Machine-learning estimates, not calculations

Crystal, Symmetry, Case, Functional, Result
SiGe, -, "Al_int in charge state 0, ordered zinc-blende", ML-predicted r2SCAN, hopping barrier for long-range diffusion 1.4 eV
ZnSe, F-43m, "Co interstitial in the 0 charge state, zinc-blende", ML-r2SCAN, migration barrier 0.29 eV
wurtzite ZnO, -, mobile interstitial I carrying total charge +3, ML-estimated HSE06, rate-limiting migration barrier 1.04 eV
SiC, P63mc, "Si-site Cr with an adjacent Si vacancy with charge -1, 4H", ML-estimated r2SCAN, migration barrier 3.93 eV